Q: What does ML-r²SCAN+rVV10 with HSE06 band edges give for a film of Bi2MoO6(100) on ZnRh2O4(110), lattice match 2?
A: The band offset VBM(Bi2MoO6) − VBM(ZnRh2O4) is -1.29 eV.

Q: What does ML-r²SCAN+rVV10 with HSE06 band edges give for P4/nmm LaOF(100) on R-3m RbHoSe2(11-20), fit 2 (remark: 4f levels left out)?
A: The band offset VBM(LaOF) − VBM(RbHoSe2) is -2.35 eV.

Q: What does ML-r²SCAN+rVV10 with HSE06 band edges give for a film of Zn2SnO4(100) [spinel (110)] on MoO3(100), lattice match 2?
A: The band offset VBM(Zn2SnO4) − VBM(MoO3) is 1.85 eV.

Task: estimate the ML-r²SCAN+rVV10 with HSE06 band edges result for Cmc21 Zn2PN3(100) on R-3m GeSb2Te4(0001).
Answer: band offset VBM(Zn2PN3) − VBM(GeSb2Te4) -0.90 eV

Q: What does ML-r²SCAN+rVV10 with HSE06 band edges give for a film of BaO2(001) on AgGaTe2(103)?
A: The band offset VBM(BaO2) − VBM(AgGaTe2) is -1.10 eV.

Task: estimate the ML-r²SCAN+rVV10 with HSE06 band edges result for a film of Lu2Ti2O7(110) on cubic HfO2(111).
Answer: band offset VBM(Lu2Ti2O7) − VBM(HfO2) -0.39 eV

Task: estimate the ML-r²SCAN+rVV10 with HSE06 band edges result for a film of AlN(11-20) on Sb2Te2Se(0001).
Answer: band offset VBM(AlN) − VBM(Sb2Te2Se) -1.66 eV

Task: estimate the ML-r²SCAN+rVV10 with HSE06 band edges result for a film of SnWO4(010) on NaMgF3(010).
Answer: band offset VBM(SnWO4) − VBM(NaMgF3) 4.26 eV

Task: estimate the ML-r²SCAN+rVV10 with HSE06 band edges result for a film of TiO2(101) (I41/amd) on CuGaSe2(101).
Answer: band offset VBM(TiO2) − VBM(CuGaSe2) -2.90 eV

Task: estimate the ML-r²SCAN+rVV10 with HSE06 band edges result for a film of KZnF3(100) on BaTiF6(10-10).
Answer: band offset VBM(KZnF3) − VBM(BaTiF6) 2.01 eV

Q: What does ML-r²SCAN+rVV10 with HSE06 band edges give for a film of PbS(100) on Ba2TiSi2O8(100)?
A: The band offset VBM(PbS) − VBM(Ba2TiSi2O8) is 3.83 eV.

Q: What does ML-r²SCAN+rVV10 with HSE06 band edges give for a film of BaF2(110) on GeF2(011)?
A: The band offset VBM(BaF2) − VBM(GeF2) is -2.37 eV.

Task: estimate the ML-r²SCAN+rVV10 with HSE06 band edges result for a film of ZnF2(100) on LaN(100), lattice match 2.
Answer: band offset VBM(ZnF2) − VBM(LaN) -5.30 eV

Task: estimate the ML-r²SCAN+rVV10 with HSE06 band edges result for a film of SrCuAs(0001) on PbClF(001), lattice match 2.
Answer: band offset VBM(SrCuAs) − VBM(PbClF) 4.30 eV

Task: estimate the ML-r²SCAN+rVV10 with HSE06 band edges result for a film of cubic ZnS(110) on RbSmS2(0001) (remark: 4f levels left out).
Answer: band offset VBM(ZnS) − VBM(RbSmS2) -3.17 eV

Task: estimate the ML-r²SCAN+rVV10 with HSE06 band edges result for a film of Sc2Se3(001) on Cu2HgSiS4(010).
Answer: band offset VBM(Sc2Se3) − VBM(Cu2HgSiS4) 0.50 eV

Q: What does ML-r²SCAN+rVV10 with HSE06 band edges give for Immm Li2PdO2(001) on Pmn21 AgCd2GaS4(010)?
A: The band offset VBM(Li2PdO2) − VBM(AgCd2GaS4) is 0.25 eV.

Task: estimate the ML-r²SCAN+rVV10 with HSE06 band edges result for a film of RbSmO2(0001) on BaMg2Sb2(0001) (remark: 4f levels left out).
Answer: band offset VBM(RbSmO2) − VBM(BaMg2Sb2) 0.51 eV

Q: What does ML-r²SCAN+rVV10 with HSE06 band edges give for F-43m ZnS(110) on Pmn21 AgCd2GaS4(100)?
A: The band offset VBM(ZnS) − VBM(AgCd2GaS4) is -0.07 eV.

Task: estimate the ML-r²SCAN+rVV10 with HSE06 band edges result for a film of rhombohedral LaAlO3(01-12) on WO3(001).
Answer: band offset VBM(LaAlO3) − VBM(WO3) 0.96 eV

Q: What does ML-r²SCAN+rVV10 with HSE06 band edges give for a film of ScN(100) on tetragonal BaTiO3(100)?
A: The band offset VBM(ScN) − VBM(BaTiO3) is 1.95 eV.

Q: What does ML-r²SCAN+rVV10 with HSE06 band edges give for a film of Mg3P2O8(011) on BaMg2As2(0001)?
A: The band offset VBM(Mg3P2O8) − VBM(BaMg2As2) is -4.69 eV.

Task: estimate the ML-r²SCAN+rVV10 with HSE06 band edges result for a film of LaCuOSe(102) on GaAs(110).
Answer: band offset VBM(LaCuOSe) − VBM(GaAs) -0.22 eV

Task: estimate the ML-r²SCAN+rVV10 with HSE06 band edges result for a film of SiC(110) (F-43m) on ScAl3C3(0001).
Answer: band offset VBM(SiC) − VBM(ScAl3C3) -1.60 eV